## HfCrO4 (C2/m), (100) surface, from the bulk band edges
ML-r²SCAN+U results
VBM depth below vacuum: 7.13 eV

## ordered InSb$_{0.125}$P$_{0.875}$ (I$\bar{4}$m2, tetragonal), (116) surface plane, from the bulk band edges
ML-HSE06 hybrid DFT results
VBM depth below vacuum: 5.29 eV

## Al$_{2}$GeSe (I$\bar{4}$2d, tetragonal), (001) surface plane, from the bulk band edges
ML-HSE06 hybrid DFT results
VBM depth below vacuum: 5.77 eV

## BrN$_{3}$Pr$_{6}$Se$_{4}$ (Cc, monoclinic), (010) surface plane, from the bulk band edges
ML-HSE06 hybrid DFT results
remark: 4f levels left out
VBM depth below vacuum: 4.98 eV